formula	method	remark	interfacial work of separation [J m-2]
I4/mmm Sr4As2O(001)/C2/c Lu2SiO5(10-1) junction, coincidence cell 2	ML-r2SCAN+rVV10	this method failed a lab check	1.1
P4/mbm V3B2(201)/Fm-3m Pt(100) junction	ML-r2SCAN+rVV10	this method failed a lab check	5.6